1. Ta4HfBa3O15 [Pc, No. 7]: ML-r²SCAN+rVV10 hole mass 3.6 m_e
2. C6H8Cl2N2Pd [P2/c, No. 13]: ML-r²SCAN+rVV10 hole mass 6.2 m_e